Estimated by a model fitted to DFT

tetragonal AgInSe2 (103) with a tetragonal Sn (100) overlayer; surrogate r2SCAN+rVV10 (remark: this method failed a lab check: work of separation); work of separation: 0.73 J/m^2